Predictions of a model fitted to DFT for materials that may not exist.

When Ga on Sc's site in Lu3ScO6 (R-3) is calculated with ML-r²SCAN with HSE06 band edges (remark: further charges may be stable), the (+/0) level relative to the valence band maximum is 0.70 eV. When a H_{i} center in ordered In0.5Al0.5N (Pmc2_1) is calculated with ML-HSE06 (remark: further charges may be stable), the (+/0) level relative to the valence band maximum is 2.47 eV.